Neural-network predictions for real and hypothetical materials:

When amorphous Ge15In8Te50Se27 is calculated with ML-r2SCAN+rVV10 (remark: a learned potential made the glass), the modulus of elasticity in tension is 20.0 GPa.
When amorphous Ga13Se19Te68 is calculated with ML-r2SCAN+rVV10 (remark: a learned potential made the glass), the modulus of elasticity in tension is 20.7 GPa.
When amorphous Zr0.41Si0.4B0.19OxNy (N/(N+O) = 0.47) is calculated with ML-r2SCAN+rVV10 (remark: a learned potential made the glass), the modulus of elasticity in tension is 128 GPa.
When amorphous B8Co8Fe76P8 is calculated with ML-r2SCAN (remark: a learned potential made the glass; the modulus is about 15% above a fully relaxed glass's), the modulus of elasticity in tension is 152 GPa.
We ran ML-r2SCAN+rVV10 on amorphous Si0.82K0.18O1.73 (remark: a learned potential made the glass) and found that its modulus of elasticity in tension is 49.7 GPa.
When amorphous C0.5H0.39Si0.11 (2.151 g/cm3) is calculated with ML-r2SCAN+rVV10 (remark: a learned potential made the glass), the modulus of elasticity in tension is 153 GPa.
We ran ML-r2SCAN+rVV10 on amorphous La2O3-BaO (34.2 mol% La2O3, balance BaO) (remark: a learned potential made the glass) and found that its modulus of elasticity in tension is 49.0 GPa.
When amorphous Ge18S23Si17Te42 is calculated with ML-r2SCAN+rVV10 (remark: a learned potential made the glass), the modulus of elasticity in tension is 17.8 GPa.
When amorphous TeO2-HfO2-WO3 (44 mol% HfO2 and 4 mol% WO3, balance TeO2) is calculated with ML-r2SCAN+rVV10 (remark: a learned potential made the glass), the modulus of elasticity in tension is 67 GPa.
We ran ML-r2SCAN on amorphous B14Fe79Mo7 (remark: a learned potential made the glass; the modulus is about 15% above a fully relaxed glass's) and found that its modulus of elasticity in tension is 161 GPa.
We ran ML-r2SCAN+rVV10 on amorphous La0.86Zr0.14O1.57 (remark: a learned potential made the glass) and found that its modulus of elasticity in tension is 83 GPa.
When amorphous In2O3-SnO2-Ga2O3-SiO2 (29.1 mol% In2O3, 20.1 mol% Ga2O3 and 11.9 mol% SiO2, balance SnO2) is calculated with ML-r2SCAN+rVV10 (remark: a learned potential made the glass), the modulus of elasticity in tension is 112 GPa.
When amorphous W0.8Y0.2O2.7 is calculated with ML-r2SCAN+rVV10 (remark: a learned potential made the glass), the modulus of elasticity in tension is 40.6 GPa.
When amorphous Al2O3-Y2O3-SiO2-HfO2 (31.7 mol% SiO2, 21.4 mol% Y2O3 and 9.5 mol% HfO2, balance Al2O3) is calculated with ML-r2SCAN+rVV10 (remark: a learned potential made the glass), the modulus of elasticity in tension is 116 GPa.
When amorphous B82Ca14Si4 oxide is calculated with ML-r2SCAN+rVV10 (remark: a learned potential made the glass), the modulus of elasticity in tension is 47.8 GPa.
We ran ML-r2SCAN+rVV10 on amorphous Si0.88Zr0.12OxNy (N/(N+O) = 0.2) (remark: a learned potential made the glass) and found that its modulus of elasticity in tension is 96 GPa.